Surrogate-model predictions

Q: What does ML-r²SCAN+rVV10 give for Pd (110) with a PtIn₂ (110) overlayer?
A: The interface separation energy is 3.2 J m-2.